Output of a DFT surrogate for possibly hypothetical materials.

Q: What does ML-r²SCAN give for a film of HfIn on a-ZrO₂ (remark: a learned potential made the glass; this method failed a lab check)?
A: The effective gate work function φm,eff is 3.78 eV.

Q: What does ML-r²SCAN give for Fe₄SrBaO₈ (Imm2) (remark: without LO-TO splitting)?
A: The top zone-centre optical mode is 779 cm-1.

Task: estimate the ML-r2SCAN and HSE06 result for MoNbDy₆La₂O₁₇ (P1̄).
Answer: ion-clamped dielectric constant 4.29

Task: estimate the ML-r2SCAN+rVV10 with HSE06 band edges result for the Cu₃AsS₄(010) [Pmn2₁]/ZrO₂(101) [P4₂/nmc] heterojunction.
Answer: barrier height for holes going from the film to the substrate 2.90 eV

Q: What does ML-r2SCANh give for lithium perrhenate (LiReO₄) (P3₁21)?
A: The estimated band-gap energy is 5.75 eV.

Task: estimate the ML-r2SCAN with HSE06 band edges result for Mn replacing Li (MnLi) in lithium calcium germanate (Li₂CaGeO₄) (I4̄2m) (at the defect's most favorable μ limit) (remark: further charges may be stable).
Answer: formation energy with the Fermi level at midgap 0.34 eV

Task: estimate the ML-r²SCAN result for the (010) surface of Cs3Bi3Mo3Se5S10 (Pmna) (from the bulk band edges).
Answer: ionisation energy 4.93 eV

Task: estimate the ML-r2SCAN, quasi-harmonic to first order result for Sn₂Te₁₃As₃Pt₃Au (Cc).
Answer: direction-averaged linear expansion coefficient αL(300 K) computed with the r2SCAN functional 12.8 ppm/°C

Task: estimate the ML-r2SCAN with HSE06 band edges result for Cs vacancy in CuCs2AsTe2 (I-4m2) (in the growth that favours it most) (remark: further charges may be stable).
Answer: formation energy with the Fermi level at midgap 0.52 eV

Task: estimate the ML-HSE06 result for Ga₃Be₂Sr₂Cu₂LiS₁₀ (P2₁).
Answer: estimated band-gap energy 3.36 eV

Task: estimate the ML-r2SCAN+U result for Sc₂MnNiO₆ (R3).
Answer: heat of formation -2.78 eV atom⁻¹

Q: What does ML-r2SCAN+U give for FeIn3O6 (P21/c)?
A: The heat of formation is -1.84 eV atom⁻¹.